crystal & functional & remark & valence band discontinuity ΔE_v (positive if higher in the film) [eV] \\
\hline
cubic ZnTe(111)B/trigonal SrMg2Sb2(0001) heterostructure & ML-r2SCAN+rVV10 with HSE06 band edges & - & -0.48 \\
matlockite-type NdOCl(001)/cubic ScNiSb(110) heterostructure & ML-r2SCAN+rVV10 with HSE06 band edges & 4f levels left out & -4.41 \\
t-HfO2(001)/tetragonal InGaSb2(001) [zincblende (100)] heterostructure & ML-r2SCAN+rVV10 with HSE06 band edges & - & -4.91 \\
F-43m InP(110) on I41/amd TiO2(112) & ML-r2SCAN+rVV10 with HSE06 band edges & - & 2.64 \\